Crystal	Space group	Theory	Remark	Result
In3Te9Y4	Cmcm	ML-HSE06	-	predicted band gap 0.00 eV
As4MnRh3Sr2	P-4m2	ML-r2SCAN	-	predicted band gap 0.00 eV
monolayer arsenene on a ZrN(100) electrode	-	ML-r2SCAN+rVV10	-	unrelaxed work of separation W_sep 1.34 J m-2
Se69Sb21Sn10 glass	-	ML-r2SCAN with HSE06's shift	a learned potential made the glass; this method failed a lab check	predicted optical band gap (Tauc) 1.18 eV